Properties predicted by machine learning for materials that may not exist (not simulated directly).

rhombohedral Ag4SrSb2 (R-3m), Ag–Sb antisite pair, charge: 0 by ML-r2SCAN -> energy to exchange two nearby atoms 1.6 eV
Ba3La (Pm-3n), Ba and La on each other's sites, charge: 0 by ML-r2SCAN -> energy to exchange two nearby atoms 0.1 eV
tetragonal Pd7In3VSr (P-4m2), Sr–V antisite pair, charge: 0 by ML-r2SCAN -> energy to exchange two nearby atoms 1.6 eV
orthorhombic Mg3Sb2O8 (Cmce), Mg–Sb antisite pair, charge: 0 by ML-r2SCAN -> energy to exchange two nearby atoms 3.1 eV
monoclinic RhLi3O4 (C2/m), Rh–O antisite pair, charge: 0 by ML-r2SCAN -> energy to exchange two nearby atoms 6.0 eV
hexagonal Ag7Ga4ScBa4 (P-62m), Ag–Ba antisite pair, charge: 0 by ML-r2SCAN -> energy to exchange two nearby atoms 1.5 eV
tetragonal Na8CsFr3 (I4), Na–Cs antisite pair, charge: 0 by ML-r2SCAN -> energy to exchange two nearby atoms -0.1 eV
tetragonal TeSnC2 (I-42d), Sn–Te antisite pair, charge: 0 by ML-r2SCAN -> energy to exchange two nearby atoms 1.7 eV
HfSnO3 (R-3), Sn and Hf on each other's sites, charge: 0 by ML-r2SCAN+rVV10 -> energy to exchange two nearby atoms 3.7 eV
monoclinic Fe2NbB (P2_1/c), B–Fe antisite pair, charge: 0 by ML-r2SCAN -> energy to exchange two nearby atoms 2.9 eV
LaGe2 (P6/mmm), Ge and La on each other's sites, charge: 0 by ML-r2SCAN -> energy to exchange two nearby atoms 3.9 eV
B2 RhGd, Rh–Gd antisite pair, charge: 0 by ML-r2SCAN -> energy to exchange two nearby atoms 3.8 eV
cubic Al5Hf (F-43m), Hf–Al antisite pair, charge: 0 by ML-r2SCAN -> energy to exchange two nearby atoms 1.5 eV
CuTiS2 (R3m), Cu and S on each other's sites, charge: 0 by ML-r2SCAN -> energy to exchange two nearby atoms 3.4 eV
cubic Fe16Lu6Ge7 (Fm-3m), Ge–Lu antisite pair, charge: 0 by ML-r2SCAN -> energy to exchange two nearby atoms 1.9 eV
orthorhombic CoAs3Ge2 (Pbcn), As–Ge antisite pair, charge: 0 by ML-r2SCAN -> energy to exchange two nearby atoms 0.5 eV